Output of a DFT surrogate for possibly hypothetical materials (not calculations)

| Crystal | Space group | Case | Theory | Remark | Result |
|---|---|---|---|---|---|
| GaAs0.5625Sb0.4375/In0.1875Ga0.8125As0.1875P0.8125 on GaAs(001) | - | - | ML-HSE06+SOC | this method failed a lab check | conduction band offset (In0.1875Ga0.8125As0.1875P0.8125 relative to GaAs0.5625Sb0.4375) 0.10 eV |
| (001)-oriented ordered Ba0.5Sr0.5Si2 surface | P-1, no. 2 | - | ML-DFT (r2SCAN) | - | vacuum work function 2.68 eV |
| Ag(111) on LaPO4(010) (monazite structure) | - | - | ML-r2SCAN+rVV10 | this method failed a lab check | separation work 0.49 J/m2 |
| Pd2RbO3 | R-3m, no. 166 | Pd_Rb, optimal growth conditions for forming the defect | ML-r2SCAN with HSE06 band edges | further charges may be stable | E_form (E_F at midgap) 1.43 eV |
| two-layer InAs2S4Br slab | - | - | ML-r2SCAN+rVV10 | this method failed a lab check | work of adhesion (W_ad) 0.287 J/m2 |
| InTi3S6 | P-31m | - | ML-DFT (r2SCAN) | - | E_form -1.38 eV atom⁻¹ |
| CeNi2Sb2 | P4/nmm | - | ML-DFT (r2SCAN) | - | E_form -0.68 eV atom⁻¹ |
| Cd2CaSb2 | P-3m1, no. 164 | Co_Cd | ML-r2SCAN+rVV10 with HSE06 band edges | further charges may be stable | acceptor ionization energy (-/0) 0.33 eV |
| GaV12Si3 | Pmmm, no. 47 | - | ML-DFT (PBEsol) | - | E_form -0.43 eV atom⁻¹ |
| B4Si3O12 | I-42d | temperature: 300 | ML-DFT (r2SCAN) | - | r2SCAN-BTE orientationally averaged lattice thermal conductivity at 300 K in the isotopically pure limit 12.4 W m⁻¹ K⁻¹ |
| In3Sc7 | Immm, no. 71 | - | ML-DFT (r2SCAN) | - | predicted electronic band gap 0.00 eV |
| ZnSe0.5Te0.5/MgS0.875Se0.125 heterojunction, (001) orientation, at the in-plane lattice constant of GaAs | - | - | ML-HSE06+SOC | this method failed a lab check | conduction band offset (MgS0.875Se0.125 relative to ZnSe0.5Te0.5) 0.16 eV |